| compound | symmetry | case | theory | remark | result |
|---|---|---|---|---|---|
| YAg2Zn2(AsO4)3 | I4_1/acd, #142 | (100) surface | ML-r²SCAN | - | surface energy 0.93 J/m2 |
| Li2ZnSbTe3S | Cm, #8 | - | ML-r²SCAN | without LO-TO splitting | highest phonon wavenumber at q = 0 (without LO–TO splitting) 369 1/cm |
| sodium chromium fluoride (Na2CrF6) | P2_1/c, #14 | - | ML-HSE | - | ε∞ 2.13 |
| intermetallic Hf3Au | Pm-3n, #223 | pair of Au_Hf and Hf_Au antisite defects, charge: 0 | ML-r²SCAN | - | antisite pair formation energy (nearby sites) 1.60 eV |
| NbN (100) contact to monolayer PtS2 | - | - | ML-r2SCAN+rVV10 with HSE06 band edges | this method failed a lab check | Schottky barrier to the conduction band 0.89 eV |
| Sn7GeO16 | Immm, #71 | Al_{Sn} defect, at the defect's most favorable μ limit | ML-r2SCAN with HSE06 band edges | further charges may be stable | defect formation energy at mid-gap 1.44 eV |
| intermetallic Pt5Cd3 | P4/mmm, #123 | (211) surface | ML-r²SCAN | - | electron work function 4.73 eV |
| amorphous Si0.37Sc0.35Y0.22Ti0.06Ox | - | - | an ML model of a learned potential | - | mass density 3.57 g/cc |
| calcium nickel iridium oxide (Ca2NiIrO6) | C2/m, #12 | - | ML-HSE | - | predicted energy gap 1.70 eV |
| amorphous Hf73Ti19Si8 oxide | - | - | ML-r2SCAN with HSE06's shift | a learned potential made the glass; this method failed a lab check | predicted Eg (Tauc) 4.34 eV |
| palladium selenide (Pd3Se) | Cmcm, #63 | - | ML-r2SCAN+rVV10 | - | bulk modulus 130 GPa |
| holmium iron silicide (HoFeSi2) | Amm2, #38 | - | ML-r²SCAN | - | modulus of rigidity (G) 70 GPa |